Rough figures, taken from calculations and perturbed at random

Q: What does approximate HSE06 give for vacancy-mediated La diffusion in Al2O3 (R-3c) (corundum, on Al's site, paired with a vacancy of Al, charge -3) (remark: The lowest form has the vacancy as far from the guest as the definition allows, so they may repel, and be kept together only by the definition)?
A: The migration barrier (in all three dimensions) is 2.53 eV.